Machine-learning estimates, not calculations

Q: What does ML-r2SCAN+rVV10 give for orthorhombic AlGaN<sub>2</sub>(100) [wurtzite (11-20)]/cubic strontium titanate (110)?
A: The work of separation per unit area is 2.1 J m-2.